Estimated by a model fitted to DFT

{"compound": "Hf(10-11)/InN(10-10) junction", "method": "ML-r2SCAN+rVV10", "remark": "this method failed a lab check: work of separation", "work of separation [J/m²]": 3.92}
{"compound": "Ni(001) in contact with graphite-type C(0001)", "method": "ML-r2SCAN+rVV10", "remark": "this method failed its lab check", "work of separation [J/m²]": 0.63}